A fitted model's guesses for possibly hypothetical materials

ML-r2SCAN gives ReFeAs2 (P6_3/mmc) an electronic density of states at the Fermi level N(EF) of 0.475 per eV per atom. ML-r2SCAN shifted to the HSE06 gap gives SnCoVO6 (P3) an index of refraction n for 589 nm light of 2.76. ML-r2SCAN + spin-orbit coupling predicts that Cu2AgO2Cl (R-3m) has a spin-orbit-induced spin splitting in the conduction band of 0.0 meV. ML-r2SCAN predicts that Mg3NbMn8 (R3m) has a spin polarization of the current of 15 %.